Learned estimates of DFT results for materials that may not exist (not simulated directly):

According to ML-r²SCAN, CaIrSi2 (Cmcm) has a plasma frequency of 4.77 eV.

At the ML-HSE06 level, orthorhombic Zr6Co3Cu2Sn4Sb2Ir (Cmc2_1, #36) shows an estimated band gap of 0.18 eV.